In place of calculations or measurements, all entries below give a machine-learned model's estimate of what the named method would yield. Some random noise has been added.

The value we adopt for the ML-estimated r2SCAN+rVV10 work of separation (relaxed separated slabs minus the joined interface, per unit area, with the impurity on its preferred side) of the Cu(001)/N-ended TaN(10-12) (tungsten carbide structure) stack with H at 1/2 monolayer coverage between the layers (remark: this method has passed no lab check, and failed one on pairs that react) is 1.4 J/m².
As for the first-neighbour pair formed by Zn at an interstitial site and the Au_Ga substitutional defect in GaP, the neutral-pair binding energy with ML-estimated HSE06 comes out at 3.0 eV.
If you need the defect-pair binding energy (all species neutral, positive for attraction) for P on the Te sublattice and vanadium on the Cd sublattice side by side in CdTe (F-43m), ML-estimated HSE06 gives about 2.0 eV.
For a single N interstitial at the boundary between SiGe(001) and a film of Sc5Si3 (remark: an idealized interface), the ML-estimated r2SCAN interface segregation energy is -2.4 eV.
Within ML-estimated r2SCAN+rVV10, the relaxed work of adhesion for Ru(0001) on delafossite-type PdCoO2(01-12) with 8.7e14 N atoms per square centimetre trapped beneath the film (remark: this method has passed no lab check, and failed one on pairs that react) comes to about 1.52 J/m2.
Entry for In on a host lattice site where Ti3Rh5 meets Si(110) (remark: an idealized interface): ML-estimated r2SCAN segregation energy (minimum dopant energy over interface sites minus its energy within the semiconductor) = about -1.7 eV.
For the TiAl(101)-on-Hf-ended SrHfO3(010) (orthorhombic perovskite structure) interface carrying 10.0 atoms of C per square nanometre (remark: this method failed a lab check: a work of adhesion's change between two substrates), the ML-estimated r2SCAN+rVV10 work of adhesion (energy per area to part the interface into relaxed surfaces, leaving the impurity where the energy is lower) is 1.22 J/m².
For the dopant segregation energy (positive if the dopant prefers the semiconductor interior to every interface site) for P on a host lattice site at the Ge(001) face beneath a layer of CaGe (remark: an idealized interface), the ML-estimated r2SCAN value is -1.08 eV.
The table lists the ML-estimated HSE06 pair binding strength (energy by which the neutral pair lies below its separate neutral constituents) for C occupying one Ge site next to the Mn interstitial in germanium as 1.84 eV.
Here the relaxed interfacial work of separation for Pb(001) in contact with Y2SiO5(001) (X2 oxyorthosilicate structure) across an interface containing S at a dose of 8.3e14 cm^-2 (remark: this method failed a lab check: a work of adhesion's change between two substrates) is given by ML-estimated r2SCAN+rVV10 as 0.5 J/m2.
